Machine-learning estimates, not calculations

When a rhombohedral Ga2O3(0001)/trigonal Mg4Ta2O9(0001) junction is calculated with ML-predicted r2SCAN+rVV10, the work of separation is 2.26 J/m².